Surrogate-model predictions

formula	functional	W$_{sep}$ [J/m2]
trigonal ZrTe$_{2}$(0001)/cubic SrTl(100) interface	ML-r²SCAN+rVV10	1.43